Formula, Symmetry, Functional, Refractive index in the long-wavelength limit
tetragonal Rb2ICaCl5, P4/mmm, ML-r²SCAN+rVV10 shifted to the HSE06 gap, 1.76